Machine-learning estimates (not first-principles results):

Task: estimate the ML-r²SCAN result for Na₂BeSiO₄ (Pc, No. 7).
Answer: hole effective mass 5 m_0

Q: What does ML-r2SCAN+rVV10 with HSE06 band edges give for the point defect O_As in ordered In₀.₅Ga₀.₅As (P4̄m2, No. 115) (in the growth that favours it most) (remark: further charges may be stable)?
A: The formation energy (EF = Eg/2) is 1.7 eV.

Q: What does ML-r2SCAN, from the Fermi surface give for Y₈C₂Nb₃ (C2/m, No. 12)?
A: The mean intraband plasma frequency is 1.7 eV.

Q: What does ML-r²SCAN give for amorphous SiO2/HfO2 with an oxide layer of 75% Y and 25% Te (remark: a learned potential made the glass; this method failed a lab check; the HfO2 is largely crystalline)?
A: The Vt shift is -0.43 V.

Task: estimate the ML-r²SCAN result for Sc₂Os₅GaB₂ (P4/mbm, No. 127).
Answer: compression modulus 256 GPa

Task: estimate the ML-r²SCAN result for Ca₁₀ZrTi₅N₁₂ (Cmme, No. 67).
Answer: modulus of rigidity 52 GPa

Q: What does ML-r²SCAN give for Sc3IrPd2Al3 (P-62m)?
A: The modulus of rigidity is 31 GPa.

Q: What does ML-r2SCAN+rVV10 with HSE06 band edges give for Fm-3m Al(100) on Pbam Pb3O4(110) (remark: this method failed a lab check)?
A: The ΦBn is 0.2 eV.

Task: estimate the ML-r2SCAN+U and HSE06 result for Na3Zn(CO3)(PO4) (P-1).
Answer: optical dielectric constant 2.4

Task: estimate the ML-r2SCAN+rVV10 result for Ca₂SiO₄ (010) (Pnma) grown on FeSi₂ (010) (Cmce) (remark: this method failed a lab check).
Answer: work of separation per unit area 1.4 J m-2

Task: estimate the ML-r²SCAN result for Sc3Rh4Ca2 (P-3m1).
Answer: compression modulus 88 GPa

Task: estimate the ML-r2SCAN+rVV10 result for Cd₂ZnBe₇Te₁₀ (P4̄m2, No. 115) (temperature: 300).
Answer: Tr(κL)/3 of the isotopically pure material at 300 K (BTE, r2SCAN functional) 10 W/m-K

Q: What does ML-r2SCAN with HSE06 band edges give for the point defect Hᵢ in W₂O₃(PO₄)₂ (Pnma, No. 62) (in the growth that favours it most) (remark: further charges may be stable)?
A: The formation energy (EF = Eg/2) is -0.8 eV.

Q: What does ML-r2SCAN+rVV10 with HSE06 band edges give for single-layer ZrS₂/Pd (111) (remark: this method failed a lab check)?
A: The ΦBn is 0.6 eV.

Task: estimate the ML-r²SCAN result for CaTi₄BeNi₂P₁₁ (Pnma, No. 62).
Answer: compression modulus 126 GPa

Task: estimate the ML-r²SCAN result for amorphous Co₀.₇₄Ta₀.₀₇Zr₀.₀₅B₀.₁₄ (remark: a learned potential made the glass).
Answer: mass per unit volume 9.4 g/cm³

Q: What does ML-r2SCAN+rVV10 give for a Cu (001)/Ti-terminated Ti₃SiC₂ (0001) stack (remark: this method failed a lab check)?
A: The interface separation energy is 4.2 J m-2.

Task: estimate the ML-GW (G₀W₀@r2SCAN) result for AgZn₂GaS₄ (Pmn2₁, No. 31).
Answer: estimated band-gap energy 3.1 eV

Task: estimate the ML-HSE06 on a learned potential's paths result for Sc migration by the vacancy mechanism in Sc4Zr3O12 (P-1) (charge: 3, path: the easiest).
Answer: diffusion energy barrier 2.3 eV

Task: estimate the ML-r2SCAN+U result for Ba₁₅BeCo₈Nb₈O₄₈ (P1, No. 1).
Answer: compression modulus 142 GPa

Task: estimate the ML-RPBE result for a (001)-oriented surface of Co₂VTe₃ (P2₁/m, No. 11).
Answer: energy of nitrogen adsorption with the revised Perdew–Burke–Ernzerhof (RPBE) functional 1.8 eV

Q: What does ML-r²SCAN give for MgP₄O₁₁ (P2₁/c, No. 14) (at 300 K)?
A: The κL (isotopically pure) is 1.8 W/m-K.

Q: What does ML-r2SCAN+rVV10 give for bilayer Mn2Ac2S5 (remark: this method failed a lab check)?
A: The separation energy per unit area is 0.38 J m-2.

Q: What does ML-r²SCAN give for a (102)-oriented surface of CaZnPH (P4/nmm, No. 129) (from the bulk band edges)?
A: The IP is 4.0 eV.

Q: What does ML-r2SCAN with HSE06's shift give for amorphous Hf₀.₇₅Ti₀.₁₆Ta₀.₀₉O₂.₀₄₅ (remark: a learned potential made the glass; this method failed a lab check)?
A: The estimated optical band gap (Tauc) is 4.4 eV.

Task: estimate the ML model of a learned potential result for amorphous Si45Ta36Y15Sc4 oxynitride with 13% N.
Answer: density (d) 4.9 g/cm³

Q: What does ML-r²SCAN give for Mg₂Ti₂HgIr₄O₁₃ (I4₁/a, No. 88)?
A: The hole effective mass is 4 m_0.

Q: What does ML-r²SCAN give for Eu₆AgGe₂ (I4̄, No. 82)?
A: The plasma frequency is 1.1 eV.

Task: estimate the ML-r2SCAN+rVV10 result for a (110)-oriented surface of Ag₃Ge₂Sn₃P₆ (I4̄3m, No. 217).
Answer: IP 5.1 eV

Task: estimate the ML-r²SCAN result for Ca2MgGa4Al3 (P-4m2).
Answer: plasma frequency 4.3 eV

Q: What does ML-r²SCAN give for NaCaNb₂O₆F (I4̄m2, No. 119)?
A: The hole effective mass is 2.6 m_0.

Q: What does ML-r2SCAN+U and HSE06 give for LiBaBiO3 (Cmce)?
A: The optical dielectric constant is 4.2.